Surrogate-model predictions

According to ML-estimated HSE06, the Na_Zr-Zr_i pair in HfZrO4 (Pc) (an ordered alloy) (remark: shallow levels aren't counted) has a transition level above valence band (-1/-2) of 4.89 eV.

According to ML-predicted HSE06, the N_O-V_Si pair in α-quartz SiO2 (P3221) has a binding energy (Fermi level at mid-gap) of 3.27 eV.

According to ML-HSE06, Ga on Al's site next to Se on O's site in α-Al2O3 (remark: shallow levels aren't counted) has a thermodynamic +4/+3 level above the valence band of 0.15 eV.

According to estimated HSE06, a nearest-neighbor pair of S at a N site and Cl substituting for N in hexagonal GaN has a complex binding energy with E_F at the valence band's top of -0.86 eV.

At the ML-predicted r2SCAN level, interstitial vanadium diffusion in hafnium oxide (#14) (monoclinic, q=+5) shows a migration barrier of 2.13 eV.

At the estimated HSE06 level, Se on the N sublattice immediately neighbouring the Be_Al substitutional defect in wurtzite AlN (P63mc) shows a binding energy for Be_Al(-1) + Se_N(+1) → Be_Al–Se_N(0) of 1.51 eV.

According to estimated HSE06 hybrid DFT, a Be atom occupying a Cu lattice site neighboring a vanadium interstitial in Cu2O (Pn-3m) has an E_bind for Be_Cu^× + vanadium_i^• ⇌ (Be_Cu-vanadium_i)^• (positive = bound) of 1.3 eV.

According to ML-predicted HSE06, the C_Ga-Te_As pair in zinc-blende GaAs (F-43m) has a binding energy (Fermi level at the valence band's top) of -0.22 eV.

According to estimated HSE06, Ag on C's site next to Ga on C's site in 4H-SiC (P63mc) has a binding energy (Fermi level at the conduction band's bottom) of -0.88 eV.

At the surrogate HSE06 level, the nearest-neighbour pair of substitutional O on the Ga site and the N_O substitutional defect in beta-Ga2O3 (C2/m) (remark: shallow levels aren't counted) shows a charge transition level (+2/0) below the conduction band minimum of 2.32 eV.

According to ML-estimated HSE06, the Sr_Zr-N_i pair in monoclinic ZrO2 has a binding energy of the complex formed via Sr_Zr(0) + N_i(+3) → Sr_Zr–N_i(+3) of 0.95 eV.

At the estimated HSE06 level, Y-site Ta with an adjacent Y vacancy in the -1 charge state in YOF (rhombohedral) shows a rate-limiting migration barrier of 3.3 eV.